Machine-learning estimates for real and hypothetical materials (not first-principles results)

ML-r2SCAN gives MnPd7Au4 (space group P-1) (remark: without LO-TO splitting) an ω_max(Γ) of 208 cm^-1.
ML-r2SCAN predicts that Na on O-terminated diamond(001) has an energy per unit interface area of -3.4 J m⁻².
ML-r2SCAN gives the (0001) face of Cr5 N6 (space group R-3m) a surface energy σ of 1.8 J m⁻².
ML-r²SCAN+rVV10 with HSE06 band edges predicts that a Cd(0001) coating on Mg2SiO4(100) has a Schottky barrier height for electrons of 3.2 eV.
ML-r²SCAN+U gives Co1 F8 Li2 Na4 (space group Immm) (remark: without LO-TO splitting) an ω_max(Γ) of 504 cm^-1.
ML-r²SCAN+rVV10 predicts that Sr12Te4Pd4Au3 (space group Imm2) has an estimated band gap Eg of 0.0 eV.
ML-r2SCAN predicts that Cu2 Ge1 Mg1 Se4 (space group I-4) has an electronic part of the relative permittivity at the r²SCAN level of 10.
ML-r²SCAN+U gives Co1 Mg1 Mo1 Ni3 O8 (space group P2) an E_f of -1.7 eV/atom.
ML-r²SCAN+rVV10 gives a pyrochlore La2Zr2O7(110)/tetragonal AlInP2(100) [zincblende (110)] junction (remark: this method failed a lab check) an ideal work of separation of 1.0 J m⁻².
ML-r2SCAN gives the (112) face of As3 La4 S1 (space group Cmmm) a r²SCAN adsorption energy of S of -1.4 eV.
ML-r2SCAN predicts that Ag2 S2 Se2 Si1 Sr1 (space group C2) (remark: without LO-TO splitting) has an ω_max(Γ) of 506 cm^-1.
ML-r²SCAN with hybrid band edges predicts that amorphous Sr2B2O5 on 4H-SiC (remark: a learned potential made the glass; this method failed a lab check) has a conduction-band offset ΔEc (Sr2B2O5 relative to 4H-SiC) of 0.6 eV.
ML-r²SCAN+rVV10 gives Ca1 Cl6 Tl1 Y1 (space group P-31c) an electron effective mass m* of 1.8 m0.
ML-r²SCAN+rVV10 with HSE06 band edges predicts that trigonal CaO2H2(0001) on a palmierite-type Ba3V2O8(01-15) substrate, coincidence cell 2 has a barrier height for holes going from CaO2H2 to Ba3V2O8 of 0.4 eV.
ML-HSE06 gives C15H17ClN2O (space group P-1) an estimated band gap Eg of 3.9 eV.
ML-r2SCAN predicts that a neutral Ni vacancy (V_Ni) in B2 Mo1 Ni1 (space group P21/m) (Ni-rich) has a formation energy of 1.4 eV.
an ML model of a learned potential gives a-Ge0.57Mg0.43O1.16N0.27 a density (d) of 3.6 g/cm3.
ML-HSE06 gives Mg3Ti3ZnCN8 (space group P21212) a high-frequency dielectric constant of 6.4.
ML-HSEsol predicts that Al1 Mn1 S4 Sc1 (space group Imma) has a high-frequency dielectric constant of 6.0.
ML-r²SCAN with HSE06 band edges gives F substituting for O (F_O) in Ca2 Mg1 O3 (space group P-3m1) (remark: further charges may be stable) a trap level Et − Ev (0/+1) of 5.6 eV.
ML-r2SCAN predicts that Al3 Co3 Si1 Zn1 (space group R-3m) has a K0 of 164 GPa.
an ML model of the study of a defect (r²SCAN+rVV10, against HSE06's band edges) predicts that Au in an interstitial position (Au_i) in S1 Se1 Si1 (space group P21/c) (remark: further charges may be stable) has a defect formation energy (DFE) with EF at the center of the band gap, under defect-favoring growth conditions of 1.4 eV.
ML-HSE06 + spin-orbit coupling predicts that the junction between In0.25Al0.625Ga0.125As and In0.8125Al0.1875As0.875Sb0.125 grown on ZnTe(001) (remark: this method failed a lab check) has a barrier height for electrons going from In0.25Al0.625Ga0.125As to In0.8125Al0.1875As0.875Sb0.125 of -0.6 eV.
ML-r2SCAN gives the (22-1) face of α-KErW2O8 (from the bulk band edges) (remark: 4f levels left out) an IP of 7.7 eV.
ML-vdW-DF3-opt2 predicts that K2 Li2 S4 Zr1 (space group C2/m) has an E_f of -1.5 eV/atom.
ML-r2SCAN gives the (30-32) face of Co1 H6 Li1 Sr1 (space group P321) a surface energy σ of 0.6 J m⁻².
ML-r²SCAN+rVV10 gives an orthorhombic Ca2SnO4(111)/cubic LaSe(100) junction (remark: this method failed a lab check) an ideal work of separation of 1.5 J m⁻².
ML-r²SCAN with HSE06 band edges predicts that Ti substituting for Ga (Ti_Ga) in Rh2O3(II)-type Ga2O3 (in the growth that favours it most) (remark: further charges may be stable) has a formation energy (EF = Eg/2) of -0.6 eV.
ML-r2SCAN predicts that Cu2 Mo3 O9 Zn1 (space group Cm) has a hole effective mass of 5 m0.
ML-r2SCAN predicts that Sr2NbN3 (space group I4/m) has an E_f of -1.3 eV/atom.
ML-r2SCAN predicts that Ir1 Ru3 Sb9 Te3 (space group R3) has an E_f of -0.3 eV/atom.
ML-r²SCAN+rVV10 gives a trigonal Ti2O(10-10)/monoclinic Ga2O3(100) junction (remark: this method failed a lab check) an ideal work of separation of 2.9 J m⁻².